# Machine-learning estimates (not calculations)

Compound, Symmetry, Case, Theory, Ionization energy [eV]
tetragonal Ag2GeMgSe4, I-42m, (001) face, ML-r²SCAN, 5.3
tetragonal AuCsSe2, P4/mbm, (100) face, ML-r²SCAN+rVV10, 5.1
trigonal Se2TeZn3, P3m1, (11-20) face, ML-r²SCAN+rVV10, 5.6
orthorhombic CuNa2O2, Immm, (101) face, ML-r²SCAN, 2.7
CaBaB2O5, Amm2, (100) surface, ML-r²SCAN, 4.9
hexagonal BFMgO3Ra, P-6, (0001) face, ML-r²SCAN+rVV10, 4.4
cubic HfN4Zn4, I2_13, (301) face, ML-r²SCAN, 4.3
cubic La2O7Sn2, Fd-3m, (100) face, ML-r²SCAN, 4.4